Ba3Ti8CuTe4Br2O26 (P-1) was studied in ML-r²SCAN+U and HSE06, where its strongest infrared line's intensity equals 4779 km/mol.
Within ML-r2SCAN meta-GGA, Mg3P6O6N8 (P-3) is found to have a strongest infrared line's intensity of 6798 km/mol.
Within ML-r²SCAN and HSE06, Ga7Cu3As3IrSe9 (P3121) is found to have a strongest infrared line's intensity of 718 km/mol.
Within ML-PBEsol+U, BaMgO2 (Cmcm) is found to have a strongest infrared line's intensity of 616 km/mol.
Within ML-r2SCAN meta-GGA, SrBiO2F (P21/m) is found to have a strongest infrared line's intensity of 984 km/mol.
Within ML-r2SCAN meta-GGA, LaTa5O12 (P3m1) is found to have a strongest infrared line's intensity of 4066 km/mol.
Within ML-r2SCAN meta-GGA, lutetium hydride oxide (F-43m) is found to have a strongest infrared line's intensity of 3150 km/mol.
Within ML-r2SCAN meta-GGA, iridium diphosphide (P21/c) is found to have a strongest infrared line's intensity of 434 km/mol.
Ba6Co3Bi3Te10S5 (P-1) was studied in ML-r²SCAN+rVV10 and HSE06, where its strongest infrared line's intensity equals 1034 km/mol.
Cs4U3NpS12 (Im-3m) was studied in ML-r²SCAN+rVV10 and HSE06, where its strongest infrared line's intensity equals 6084 km/mol.
Within ML-r2SCAN meta-GGA, SrTm2S4 (Pnma) is found to have a strongest infrared line's intensity of 837 km/mol.
Within ML-r2SCAN meta-GGA, KTbMo2O8 (Pbcn) is found to have a strongest infrared line's intensity of 1898 km/mol.